These calculated values have been blurred a little, so none is exact

| compound | symmetry | system | theory | result |
|---|---|---|---|---|
| CaF2 | Fm-3m | Br migration by the interstitial mechanism, fluorite-type, charge -1 | approximate r²SCAN | migration barrier in the (1 1 1) plane 0.14 eV |
| θ-alumina | C2/m, No. 12 | F(O)-H(i) | approximate HSE | pairing energy (positive = bound) for Fermi energy at the conduction band edge -0.04 eV |